Estimates for ideal, clean interfaces

When Pm-3m TaIr3(110) on I4/mmm Mn2Au(001) is calculated with ML-r2SCAN+rVV10, the work of separation per unit area is 4.82 J/m2.
When tetragonal Mn2Au(001) with an α-Co2Si(100) overlayer is calculated with ML-r2SCAN+rVV10, the work of separation per unit area is 4.35 J/m2.
We ran ML-r2SCAN+rVV10 on Pm-3m ZrRh3(111) on Cmcm NiB(010) and found that its work of separation per unit area is 3.76 J/m2.
We ran ML-r2SCAN+rVV10 on VN(001) covered by NiAl(110) (remark: this method has passed no lab check, and failed one on pairs that react) and found that its interface separation energy is 1.56 J/m2.
When rhombohedral AlF3(01-12) with a cubic AuZn(100) overlayer is calculated with ML-r2SCAN+rVV10 (remark: this method failed a lab check: work of separation), the work of separation per unit area is 0.46 J/m2.
When cubic SrZrO3(100) with a cubic TiN(100) overlayer is calculated with ML-r2SCAN+rVV10 (remark: this method failed a lab check: work of separation), the work of separation per unit area is 2.24 J/m2.
When trigonal AgScSe2(10-10) with a zircon-type ZrSiO4(100) overlayer is calculated with ML-r2SCAN+rVV10, the work of separation per unit area is 0.47 J/m2.
We ran ML-r2SCAN+rVV10 on Fddd Sc2Se3(001) on Pm-3m Sr3BiN(110) and found that its work of separation per unit area is 1.64 J/m2.
When trigonal Ta2C(01-11) with a hexagonal Ti(10-10) overlayer is calculated with ML-r2SCAN+rVV10, the work of separation per unit area is 4.48 J/m2.
When γ-Ni(100) with a cubic RuAl(111) overlayer is calculated with ML-r2SCAN+rVV10, the work of separation per unit area is 4.2 J/m2.
When antifluorite Be2C(111) with a tetragonal CuAl2(110) overlayer is calculated with ML-r2SCAN+rVV10 (remark: this method failed a lab check: work of separation), the work of separation per unit area is 1.35 J/m2.
When Pd(111) on MoSi2(101) (molybdenum disilicide structure) is calculated with ML-r2SCAN+rVV10 (remark: this method has passed no lab check, and failed one on pairs that react), the interface separation energy is 4.38 J/m2.
When antifluorite K2S(111) with a trigonal ZrS2(0001) overlayer is calculated with ML-r2SCAN+rVV10, the work of separation per unit area is 0.27 J/m2.
When Zr-terminated ZrB2(0001) covered by Pt(001) is calculated with ML-r2SCAN+rVV10 (remark: this method has passed no lab check, and failed one on pairs that react), the interface separation energy is 6.65 J/m2.
When body-centered cubic Ta(111) with a cubic LuPd(110) overlayer is calculated with ML-r2SCAN+rVV10, the work of separation per unit area is 3.05 J/m2.
When tetragonal Sr3SiO5(110) with a D8m W5Si3(101) overlayer is calculated with ML-r2SCAN+rVV10 (remark: this method failed a lab check: work of separation), the work of separation per unit area is 1.63 J/m2.
We ran ML-r2SCAN+rVV10 on cubic ScS(100) with a B2 LiTl(100) overlayer and found that its work of separation per unit area is 0.75 J/m2.
When M-fergusonite PrNbO4(22-1) with a rhombohedral KErS2(0001) overlayer is calculated with ML-r2SCAN+rVV10, the work of separation per unit area is 0.29 J/m2.
We ran ML-r2SCAN+rVV10 on face-centered cubic Pd(100) with a tetragonal Nb5Si3(110) overlayer and found that its work of separation per unit area is 4.59 J/m2.
When orthorhombic PtO2(110) with a body-centered cubic V(110) overlayer is calculated with ML-r2SCAN+rVV10 (remark: this method failed a lab check: work of separation), the work of separation per unit area is 6.03 J/m2.
We ran ML-r2SCAN+rVV10 on P63/mmc Ti2AlN(0001) on P-3m1 Ni2In3(01-11) and found that its work of separation per unit area is 3.33 J/m2.
We ran ML-r2SCAN+rVV10 on body-centered cubic Ta(100) with a rhombohedral Ni3S2(10-11) overlayer and found that its work of separation per unit area is 3.81 J/m2.
We ran ML-r2SCAN+rVV10 on cubic HfW2(100) with a hexagonal Nb5N6(10-10) overlayer and found that its work of separation per unit area is 4.9 J/m2.
When face-centered cubic Pt(100) with a monoclinic Co2Al9(101) overlayer is calculated with ML-r2SCAN+rVV10, the work of separation per unit area is 5.2 J/m2.
When TaSi2(10−11) covered by Be(0001) is calculated with ML-r2SCAN+rVV10 (remark: this method has passed no lab check, and failed one on pairs that react), the interface separation energy is 3.06 J/m2.
We ran ML-r2SCAN+rVV10 on rhombohedral CrBr3(0001) with a hexagonal YCu5(10-10) overlayer (remark: this method failed a lab check: work of separation) and found that its work of separation per unit area is 0.49 J/m2.
When hexagonal Pd2Ge(11-21) with a L12 PaIr3(111) overlayer is calculated with ML-r2SCAN+rVV10, the work of separation per unit area is 3.42 J/m2.
When orthorhombic Cu3Ge(100) with a cubic PrB6(111) overlayer is calculated with ML-r2SCAN+rVV10, the work of separation per unit area is 1.78 J/m2.
We ran ML-r2SCAN+rVV10 on cubic PbS(100) with a trigonal PtS2(0001) overlayer and found that its work of separation per unit area is 0.4 J/m2.
When rhombohedral LiPb(10-11) with a TaN(11-20) (P-6m2) overlayer is calculated with ML-r2SCAN+rVV10, the work of separation per unit area is 2.37 J/m2.
We ran ML-r2SCAN+rVV10 on cubic RhSi(100) with an α-V3S(110) overlayer and found that its work of separation per unit area is 2.91 J/m2.
We ran ML-r2SCAN+rVV10 on Fm-3m ErSb(100) on P63/mmc Mg(10-10) and found that its work of separation per unit area is 1.11 J/m2.